formula & symmetry & system & functional & remark & result \\
\hline
Li2CeBr6 (lithium cerium bromide) & Pm, No. 6 & - & ML-r²SCAN+rVV10 & - & static dielectric constant 10 \\
Fr2AuCl5 (francium gold chloride) & I4mm, No. 107 & (111) slab & ML-r²SCAN+rVV10 & - & surface energy 0.2 J/m² \\
nickel monoaluminide (110) in contact with α-cristobalite-type silica(001) & - & - & ML-r²SCAN+rVV10 & this method failed a lab check & work of separation 1.7 J/m² \\
Pb7SnCl14F4 & P-1, No. 2 & - & ML-r²SCAN, without spin-orbit coupling, over all directions & - & mean electron effective mass 1.4 electron masses \\